Predictions of a model fitted to DFT for materials that may not exist (not simulated directly)

Within ML-DFT (r2SCAN), SrLa$_2$Ge (P4/mmm, no. 123) is found to have an imaginary part of the interband dielectric function at 1 eV of 27.0.

Sc$_3$Ir$_7$As$_4$ (C2/m, no. 12) was studied in ML-DFT (r2SCAN), where its imaginary part of the interband dielectric function at 1 eV equals 23.3.

HgIn (R-3m, no. 166) was studied in ML-DFT (r2SCAN), where its imaginary part of the interband dielectric function at 1 eV equals 15.6.

Ba$_8$AlAuN$_4$ (I4/mmm, no. 139) was studied in ML-r2SCAN+rVV10, where its imaginary part of the interband dielectric function at 1 eV equals 7.4.